crystal; space group; functional; remark; result
HfCrNi; Imma, no. 74; ML-r²SCAN; -; ΔE_f with SOC -0.22 eV atom⁻¹
V24Zn2Pt9O3; R-3, no. 148; ML-r²SCAN; -; imaginary dielectric function ε_2 (interband only) at 0.5 eV 85
TlRa3N3; P63/m, no. 176; ML-r²SCAN; -; cohesion energy 3.29 eV atom⁻¹
SrBi2Ta2O9 (100) grown on SrS (100); -; ML-r2SCAN+rVV10; -; interface dipole 2.08 eV
PbSb2Nb2O9; Pnma, no. 62; ML-r²SCAN; -; predicted direct band gap 2.60 eV
Zn3Ga4Cu8AgSe16; C2/m, no. 12; ML-r2SCAN+rVV10; -; total DOS at the Fermi energy calculated with SOC 0.408 per eV per atom
SrAl3ZnFeSn2; C2/c, no. 15; ML-r²SCAN; -; reflectance at 550 nm 56.8 %
N-terminated Ti3AlN (001) covered by Au (111); -; ML-r2SCAN+rVV10; this method failed a lab check; effective work of adhesion min(W_sep, 2γ_metal) 2.43 J m-2
Zr5TiPd6; Ibam, no. 72; ML-r²SCAN; -; DOS at E_F 0.81 per eV per atom
ordered CdIn0.25Ga0.75SbTe; Pmm2, no. 25; ML-r2SCAN+rVV10 shifted to the HSE06 gap; -; Δn(λ → ∞) 0.097
CaIn5Al; P4/mmm; ML-r²SCAN; -; electronic DOS g(E_F) 0.397 per eV per atom
Mg2Ti3ZnO4F10; Pm; ML-r²SCAN; -; index of refraction (n) 1.73